Estimates, from a fitted model

# ML-estimated electrical resistivity [μΩ cm]; ML-estimated characteristic Debye temperature [kelvins]; ML-estimated atomic volume [Å³]; ML-estimated thermal conductivity [W m⁻¹ K⁻¹]; ML-estimated bulk modulus [GPa]
Ba0.96Eu0.04NbS3 | 327, 249, 23, 0.74, 59
NbNiPO | 147, 425, 12.1, 6.0, 189
Sc7Ni3Yb | 114, 256, 21, 1.87, 66
Pr0.4Sm0.6Os4P12 | 471, 477, 15.6, 5.7, 189
MnPdO2 | 13.9, 392, 11.8, 36.9, 153
Zr2CTe | 39.9, 406, 17.9, 25.3, 143
Hf2PTe2 | 86, 196, 24, 10.8, 43.1
CaCu2As2 | 53, 281, 17.8, 15.2, 74
HoB2Rh2C [I4/mmm, No. 139] | 54, 355, 12.1, 21.5, 208
Ti4K4Si19 | 78, 497, 18.4, 13.0, 82
Ga6Te2Ni | 40.6, 235, 21, 19.3, 60
NbGeO | 110, 444, 14.0, 11.8, 162
Hf3Si | 120, 270, 19.6, 5.6, 135
YbCuSi3 | 39.4, 399, 16.8, 22.2, 102
W0.2Mo0.8C1.007 | 19.2, 749, 10.3, 87, 368
Ni31Ge12 | 62, 409, 11.6, 14.0, 185
PdV2 | 38.0, 374, 14.0, 25.0, 192
Sn7Rh3 | 57, 287, 20, 10.6, 123
BiLuSi | 82, 216, 24, 11.8, 73
MnNb3Se6 | 270, 249, 21, 2.70, 66
Mn2Si | 128, 554, 11.9, 9.2, 153
Sr2P | 41.5, 230, 34, 5.8, 36.8
Sn6Li6Ce | 63, 261, 22, 6.9, 40.6
NiHo2Ge2 | 80, 319, 19.3, 11.2, 101
CaLaSb3 [Pbcm, No. 57] | 105, 222, 30, 5.3, 53
Ni2Ge | 38.1, 339, 11.6, 22.0, 178
Ni3TiB2 [P6/mmm, No. 191] | 39.5, 612, 9.7, 25.4, 230
Ir4In13Sr3 | 41.5, 219, 23, 19.3, 74
Bi3CuIn2Na2 | 55, 146, 27, 11.7, 35.0
RhS | 105, 405, 14.8, 15.0, 165
W3In7 | 89, 250, 21, 8.6, 105
Au2Pb0.6657Al0.2853 | 52, 126, 19.3, 14.5, 99